Learned estimates of DFT results

Ga<sub>4</sub>Zn<sub>2</sub>Mg<sub>3</sub>Er (Cm, monoclinic) / ML-r²SCAN / reflectance (dip in reflectance) 61.0 %